CsGa(NO₂)₄(100) surface (P4/n, no. 85), from the bulk band edges | ML-r2SCAN+rVV10 | ionization energy: 7.00 eV
amorphous As46P19Te35 | ML-r2SCAN+rVV10 (remark: a learned potential made the glass) | energy of formation ΔE_f: 0.15 eV/atom
In₀.₅₆₂₅Al₀.₁₈₇₅Ga₀.₂₅As₀.₉₃₇₅P₀.₀₆₂₅/CdS₁₋ₓSeₓ (x = 0.25) grown on InP(001) | ML-HSE06 with spin–orbit coupling (remark: this method failed a lab check) | conduction band offset of CdS₀.₇₅Se₀.₂₅ with respect to In₀.₅₆₂₅Al₀.₁₈₇₅Ga₀.₂₅As₀.₉₃₇₅P₀.₀₆₂₅: -0.17 eV
(H₃O)In(HPO₃)₂(100) surface (C2, no. 5), from the bulk band edges | ML-r2SCAN | ionization energy: 7.91 eV
GaN (P63mc), Be on Ga's site, in the growth that favours it most | ML-r2SCAN with HSE06 band edges (remark: further charges may be stable) | formation energy for E_F in the middle of the band gap: 1.35 eV
amorphous Si45Ti23Sr17Ta15 oxynitride with 23% N | an ML model of a learned potential | specific mass: 4.13 g/cc
LaScPb2O7 (P21/c), temperature: 300 | ML-r2SCAN | average LTC at 300 K excluding isotope scattering, from r2SCAN Boltzmann transport calculations: 3.16 W/(m·K)
FeSi₂Pd₁₀Pt (Pbcm, no. 57) | ML-r2SCAN | estimated energy gap: 0.00 eV
Y₃GaO₆ (Ia-3, no. 206) | ML-r2SCAN | average LTC at 300 K excluding isotope scattering, from r2SCAN Boltzmann transport calculations: 3.9 W/(m·K)
C₇H₁₅ClN₂O (Cmmm, no. 65) | ML-r2SCAN+rVV10 | effective mass of a hole (m*_h): 6.3 mₑ
Li3LaSi2BP2Pd18 (P42/mmc) | ML-r2SCAN+rVV10 | shear modulus of elasticity: 55 GPa
amorphous La38Se33Ge29 oxide | ML-r2SCAN with HSE06's shift (remark: a learned potential made the glass; this method failed a lab check) | estimated Tauc gap energy E_T: 4.85 eV